Machine-learning estimates for materials that may not exist (not simulated directly).

[ML-r²SCAN] Sc2Ru3Sn in Cmmm: modulus of rigidity (G) = 80 GPa
[ML-r2SCAN+rVV10] NiSi in Cmcm, (111) surface: work function φ = 4.8 eV
[ML-r2SCAN+rVV10 with HSE06 band edges] Cr(110) on LiF(110) (rock salt structure): n-type barrier height = 5.2 eV
[ML-r2SCAN+U] Mn2CrTaO6 in R3: effective mass (holes) = 7 m_0